Approximate values: calculated results with some random noise added.

Estimated (1+/1−) transition level above the valence band for Si on Ga's site next to interstitial O in β-Ga2O3 (C2/m) (approximate PBE0): about 3.26 eV.
With approximate PBE0, the (3+/2+) triple donor level above the valence band for the C_O–Ga_Zr pair in monoclinic zirconium dioxide (P2₁/c, No. 14) is 3.74 eV.
The (4+/0) transition level above the valence band for C on O's site in β-Ga2O3 (C2/m), according to approximate HSE06, is 2.5 eV.
Density functional theory with approximate r²SCAN puts the (1+/0) donor level above the valence band for the Al_Ge–P_Ge pair in hexagonal germania at -0.39 eV.
With approximate r²SCAN, the (0/2−) transition level above the valence band for Ti on Hf's site next to interstitial H in HfZrO4 (Pc, an ordered alloy) is about 3.78 eV.
Here the (0/2−) transition level above the valence band for N on O's site next to interstitial H in rhombohedral LaAlO3 (R-3c) is given by approximate PBE0 as about 5.73 eV.
Our approximate HSE06 estimate of the (2+/1+) double donor level above the valence band for the V_O–V_Ti pair in anatase titania (I4₁/amd, No. 141) (remark: the host may rearrange around v_O–v_Ti(+2); a lower state of v_O–v_Ti(+2) may be missing; the host may rearrange around v_O–v_Ti(+1)) is about 1.5 eV.
Approximate HSE06 predicts the (0/1−) acceptor level above the valence band for Nb_Zr in monoclinic zirconium dioxide (P2₁/c, No. 14) to be about 4.62 eV.
The approximate r²SCAN value of the (1+/0) donor level above the valence band for the As_N–Ca_Ga pair in gallium(III) nitride (remark: As_N–Ca_Ga can rearrange into a lower defect) is 0.44 eV.
Property: (2−/3−) triple acceptor level above the valence band; system: the Si_Al–Zr_Al pair in sapphire (aluminum oxide) (remark: some electrons of Si_Al–Zr_Al(-3) may be the host's own); approximate PBE0 value: about 8.06 eV.
System: Mg on Ti's site next to Y on Ti's site in anatase TiO2 (I41/amd) (remark: the host may rearrange around Mg_Ti–Y_Ti(0)); functional: approximate r²SCAN; (0/1−) acceptor level above the valence band: about 0.34 eV.
We report the approximate HSE06 (1−/2−) double acceptor level above the valence band for the Ti_Hf–V_O pair in m-hafnia as 5.1 eV.
Going by approximate r²SCAN, the (2+/1+) double donor level above the valence band for the B_Si–N_O pair in α-quartz silicon dioxide (P3₂21, No. 154) (remark: B_Si–N_O(+2) has rearranged away from the named sites; the host may rearrange around B_Si–N_O(+2)) should be -0.84 eV.
The (1−/3−) transition level above the valence band obtained with approximate r²SCAN for C on O's site next to Si on Al's site in alpha-Al2O3 (R-3c) is about 7.18 eV.
Our approximate r²SCAN estimate of the (1+/0) donor level above the valence band for the P_Si–Ti_Si pair in β-silicon nitride is about 2.7 eV.
Entry for the Si_C–Nᵢ pair in 4H-silicon carbide (P6₃mc, No. 186) (remark: Si_C–N_i(+3) can rearrange into a lower defect; Si_C–N_i can rearrange into a lower defect): approximate r²SCAN (3+/1+) transition level above the valence band = 0.48 eV.
